# Machine-learning estimates for real and hypothetical materials (not calculations)

| Crystal | Space group | Case | Functional | Remark | Result |
|---|---|---|---|---|---|
| melt-quenched amorphous Ge71S4Se25 | - | - | ML-r²SCAN+rVV10 | a learned potential made the glass | formation energy 0.04 eV/atom |
| WMo3Te6Se2 | P-6m2, No. 187 | (0001)-oriented surface, from the bulk band edges | ML-HSE06 | - | ionization potential 4.95 eV |
| film of rhombohedral Ni3Se2 (10-11) on monoclinic B4C (010) | - | - | ML-r²SCAN+rVV10 | this method failed a lab check | work of separation 2.27 J/m² |
| Th2P3S | P21/m, No. 11 | - | ML-r2SCAN | - | shear modulus 54 GPa |
| Cs2PbO3 | Cmc21, No. 36 | T/K = 300 | ML-r2SCAN | - | isotopically pure lattice thermal conductivity 0.94 W/(m K) |
| ThMn2Si3Mo2C | P4/mmm, No. 123 | - | ML-r2SCAN | - | plasma energy in r2SCAN 2.26 eV |
| SrMgAsF | P4/nmm, No. 129 | substitutional yttrium impurity at the strontium site (YSr) | ML-r²SCAN with HSE06 band edges | further charges may be stable | transition level above valence band (+1/0) 2.17 eV |
| CdAlSbS | Cc, No. 9 | - | ML-HSE06 | - | predicted band gap 1.64 eV |
| K2SiO3 | Cmc21, No. 36 | - | ML-HSE06 | - | predicted band gap 5.61 eV |
| SrMg2O3 | C2/m | (10-1) surface | ML-r2SCAN | - | surface energy 0.60 J/m² |
| PH13C5NO7 | P21/c, No. 14 | - | ML-HSE06 | - | predicted band gap 5.47 eV |
| Cs2B2WS11 | C2/c | - | ML-r2SCAN | - | mean lattice thermal conductivity with one isotope of each element at 300 K by the Boltzmann equation in r2SCAN 0.68 W/(m K) |